Properties predicted by machine learning for known or invented materials.

crystal, space group, system, method, remark, result
HfTe2/single-layer HfS2 contact, -, -, ML-r2SCAN+rVV10, -, unrelaxed W_sep 0.22 J/m²
a-SiO2/a-HfO2 (oxide layer: 75% Yb + 25% Ga), -, -, ML-DFT-r2SCAN, a learned potential made the glass; this method failed a lab check; the HfO2 is largely crystalline, threshold voltage shift ΔV_th -0.182 V
Ca6Si2GeS12, "Cmcm, no. 63", -, ML-r2SCAN+rVV10, -, formation energy per atom -1.69 eV per atom
YPt2Sn intermetallic, "Cm, no. 8", -, ML-DFT-r2SCAN, -, formation energy per atom -1.03 eV per atom
Pna21 ZnGeN2(010) on C2/c ZrMo2O8(20-1), -, -, ML-r2SCAN+rVV10 with HSE06 band edges, -, E_v(ZnGeN2) - E_v(ZrMo2O8) 1.64 eV
MgCr3Se4 (magnesium chromium selenide), "Pm-3m, no. 221", -, ML-DFT-r2SCAN, -, bulk elastic modulus 79 GPa
NbTiMn2La3MgO12, "P1, no. 1", -, ML-r2SCAN+U, -, predicted band gap 2.11 eV
Ca2Mg4Nb3N9 (calcium magnesium niobium nitride), "P-3, no. 147", "C-on-N substitution, in the growth that favours it most", ML-r2SCAN with HSE06 band edges, further charges may be stable, ΔH_f (E_F = E_VBM + E_g/2) 1.79 eV